Surrogate-model predictions

estimated HSE06 predicts that the Zn_Ga substitutional defect paired with a single Zr atom replacing Ga at nearest-neighbour distance in crystalline InGaZnO4, with Ga and Zn ordered in rows has a binding energy with pair and constituents neutral of 2.88 eV.
estimated HSE06 gives La replacing a Hf atom beside substitutional Ba on the Hf sublattice in monoclinic HfO2 (remark: shallow levels aren't counted) a -1/-3 transition level relative to the CBM (downward) of 3.83 eV.
ML-estimated HSE06 predicts that rhenium at a tungsten site next to a Te_Se substitution in 2H-WSe2 [P63/mmc] has a complex binding energy, Re_W(+1) + Te_Se(0) → Re_W–Te_Se(+1) of -0.05 eV.
ML-HSE06 gives a complex of phosphorus replacing a nitrogen atom and sulfur at a nitrogen site in 2H-AlN a binding energy for P_N(0) + S_N(0) → P_N–S_N(0) of 0.03 eV.
ML-estimated DFT-HSE06 gives the complex formed by the Na interstitial and the vanadium interstitial in alpha-quartz silicon dioxide a binding energy (positive if they attract) (Na_i(+1) + vanadium_i(0) → Na_i–vanadium_i(+1)) of 0.45 eV.
ML-HSE06 gives the nearest-neighbour pair of substitutional W on the Ga site and a single N atom replacing O in β-Ga2O3 (remark: shallow levels aren't counted) a transition level below conduction band (+4/+2) of 3.64 eV.
ML-HSE06 gives the complex formed by vanadium substituting for silicon and molybdenum substituting for silicon in 4H-silicon carbide an E_b for neutral defects (energy released on pairing) of 0.5 eV.
ML-estimated HSE06 predicts that interstitial C directly beside a single Ta atom replacing Zn in zinc-blende ZnTe has a binding energy (positive if they attract) (between neutral defects) of 1.3 eV.
ML-predicted HSE06 gives a nearest-neighbor pair of Ti in place of one Al atom and substitutional Fe on the Al sublattice in α-Al2O3 a binding energy (positive if they attract) (Fermi level at mid-gap) of 0.61 eV.
estimated HSE06 gives the H_i-Ni_i pair in silicon a neutral complex dissociation energy of 0.45 eV.
ML-estimated HSE06 predicts that the nearest-neighbour pair of substitutional Ca on the Ga site and N substituting for P in zinc-blende GaP [F-43m] has a binding energy with the Fermi level at the valence band's top of 0.77 eV.
ML-estimated HSE06 gives the Nb_B-S_N complex in c-BN a fixed-charge binding energy for Nb_B(-2) + S_N(+1) → Nb_B–S_N(-1) of 2.55 eV.
surrogate HSE06 gives the S-on-O substitution and one Al atom in place of a host Ti atom on neighbouring sites in rutile TiO2 [P42/mnm] a binding energy associated with Al_Ti(-1) + S_O(0) → Al_Ti–S_O(-1) of 0.26 eV.
ML-estimated r2SCAN predicts that Ta hopping via vacancies in ZnSe [F-43m] (zinc-blende, on Zn's site, paired with a vacancy of Zn, charge +1) has a long-range migration barrier of 1.7 eV.
ML-HSE06 gives Cu at an interstitial site next to interstitial Cu in cubic diamond (C) a neutral binding energy of 2.03 eV.
estimated r2SCAN predicts that palladium migration by the vacancy mechanism in Pt [Fm-3m] (fcc, on Pt's site, paired with a vacancy of Pt) has a migration energy of 1.39 eV.
surrogate HSE06 gives a defect pair of vanadium on a lattice site and the H interstitial in diamond-cubic Ge [Fd-3m] an Eb for EF = Ev + Eg/2 (> 0 is attractive) of 1.14 eV.
surrogate HSE06 gives Sb in interstitial configuration [+1] in monoclinic ZrO2 a migration barrier of 2.32 eV.
surrogate HSE06 predicts that a Ti atom occupying a W site paired with the W vacancy in bulk 2H-WS2 has a binding energy of the -2 complex of 0.49 eV.
ML-predicted HSE06 predicts that a single Cu atom replacing Mg as a nearest neighbour of substitutional C on the Mg site in rock-salt MgO has a binding energy of the -3 complex of 0.77 eV.
ML-estimated HSE06 gives the nearest-neighbour pair of a single K interstitial and the Sb-on-Si substitution in beta-Si3N4 (remark: shallow levels aren't counted) a 0/-2 level, VBM-referenced of 4.53 eV.
estimated HSE06 predicts that a nearest-neighbor pair of gallium in place of one silicon atom and boron at a silicon site in orthorhombic Si2N2O (remark: shallow levels aren't counted) has a -1/-2 thermodynamic level (from VBM) of 2.17 eV.
estimated HSE06 predicts that the 1NN complex of Ge on the In sublattice with Se on the O sublattice in bixbyite In2O3 has an energy released by the reaction Ge_In(+1) + Se_O(+6) → Ge_In–Se_O(+7) of -1.23 eV.
ML-HSE06 predicts that substitutional Y on the Si site and Al occupying one Zr site on neighbouring sites in zircon-type ZrSiO4 has a complex binding energy, Al_Zr(0) + Y_Si(0) → Al_Zr–Y_Si(0) of 1.53 eV.